Predictions of a model fitted to DFT for possibly hypothetical materials (not simulated directly):

Task: estimate the ML-HSE result for Ga₆MgSr₂Ge₃As₁₂ (P3₂, trigonal).
Answer: estimated lowest direct bandgap 0.97 eV